Machine-learning estimates, not calculations

When iron on the hafnium site paired with silicon on the hafnium site in monoclinic HfO2 [P21/c] is calculated with ML-predicted HSE06, the binding energy for Fe_Hf(+1) + Si_Hf(0) → Fe_Hf–Si_Hf(+1) is 0.44 eV.